- GaTi$_{3}$N$_{2}$ (P6$_{3}$/mmc): ML-r²SCAN direction-averaged coefficient of linear thermal expansion (CLTE) at room temperature 8.0 10⁻⁶/K
- AuNi$_{2}$ (Cmcm): ML-r2SCAN, quasi-harmonic to first order mean linear thermal expansion coefficient at room temperature from r2SCAN 14.7 10⁻⁶/K
- Nb10Si6N (P-31m): ML-r2SCAN, quasi-harmonic to first order mean linear thermal expansion coefficient at room temperature from r2SCAN 6.6 10⁻⁶/K
- LaBaTlSi$_{3}$O$_{9}$ (Cc): ML-r2SCAN, quasi-harmonic to first order mean linear thermal expansion coefficient at room temperature from r2SCAN 9.0 10⁻⁶/K
- GaPtVAg (F-43m): ML-r2SCAN, quasi-harmonic to first order mean linear thermal expansion coefficient at room temperature from r2SCAN 14.1 10⁻⁶/K
- CsB$_{2}$C$_{12}$ (P6/m): ML-r2SCAN, quasi-harmonic to first order mean linear thermal expansion coefficient at room temperature from r2SCAN 8.2 10⁻⁶/K
- SnCu$_{7}$Pa$_{8}$O$_{24}$ (Pca2$_{1}$): ML-r²SCAN direction-averaged coefficient of linear thermal expansion (CLTE) at room temperature 8.0 10⁻⁶/K
- AuPd$_{9}$Zr$_{2}$ (P4/mmm): ML-r2SCAN, quasi-harmonic to first order mean linear thermal expansion coefficient at room temperature from r2SCAN 11.3 10⁻⁶/K
- ordered BeZnSe$_{0.4}$S$_{1.6}$ (I-4m2): ML-r2SCAN, quasi-harmonic to first order mean linear thermal expansion coefficient at room temperature from r2SCAN 7.2 10⁻⁶/K
- CdZn$_{2}$Ca$_{2}$Se$_{3}$S$_{2}$ (P2$_{1}$): ML-r²SCAN direction-averaged coefficient of linear thermal expansion (CLTE) at room temperature 9.5 10⁻⁶/K
- SbAsSeS$_{2}$ (Pnma): ML-r2SCAN+rVV10 direction-averaged coefficient of linear thermal expansion (CLTE) at room temperature 19.2 10⁻⁶/K
- alumotantite (aluminum orthotantalate): ML-r²SCAN direction-averaged coefficient of linear thermal expansion (CLTE) at room temperature 4.3 10⁻⁶/K
- Sc$_{3}$CMg (Cm): ML-r2SCAN, quasi-harmonic to first order mean linear thermal expansion coefficient at room temperature from r2SCAN 9.8 10⁻⁶/K
- Pb$_{3}$Ga$_{2}$Ba$_{2}$ (C2/m): ML-r2SCAN, quasi-harmonic to first order mean linear thermal expansion coefficient at room temperature from r2SCAN 20.5 10⁻⁶/K
- TiNiRu (Pnma): ML-r2SCAN, quasi-harmonic to first order mean linear thermal expansion coefficient at room temperature from r2SCAN 8.7 10⁻⁶/K
- AgPrO$_{2}$ (P6$_{3}$/mmc): ML-r2SCAN, quasi-harmonic to first order mean linear thermal expansion coefficient at room temperature from r2SCAN 2.7 10⁻⁶/K
- ordered Fe$_{2}$Co$_{3}$Si$_{1.5}$Sn$_{1.5}$ (I4mm): ML-r2SCAN, quasi-harmonic to first order mean linear thermal expansion coefficient at room temperature from r2SCAN 12.0 10⁻⁶/K
- In$_{7}$Si$_{7}$PoP$_{7}$Se$_{10}$ (R3m): ML-r2SCAN+rVV10, quasi-harmonic to first order mean linear thermal expansion coefficient at room temperature from r2SCAN 7.5 10⁻⁶/K
- YSnSbPd$_{17}$ (C2/m): ML-r2SCAN, quasi-harmonic to first order mean linear thermal expansion coefficient at room temperature from r2SCAN 12.6 10⁻⁶/K
- ruthenium(IV) sulfide (Cmcm): ML-r2SCAN, quasi-harmonic to first order mean linear thermal expansion coefficient at room temperature from r2SCAN 6.5 10⁻⁶/K
- ReFeTb$_{2}$C$_{2}$ (Cmmm): ML-r²SCAN direction-averaged coefficient of linear thermal expansion (CLTE) at room temperature 5.9 10⁻⁶/K
- NaBaTaSe4 (P21/m): ML-r2SCAN+rVV10, quasi-harmonic to first order mean linear thermal expansion coefficient at room temperature from r2SCAN 23.2 10⁻⁶/K
- NaTl-type InNa: ML-r²SCAN direction-averaged coefficient of linear thermal expansion (CLTE) at room temperature 30.8 10⁻⁶/K
- NbAl2ZnC4 (P-3): ML-r²SCAN direction-averaged coefficient of linear thermal expansion (CLTE) at room temperature 7.5 10⁻⁶/K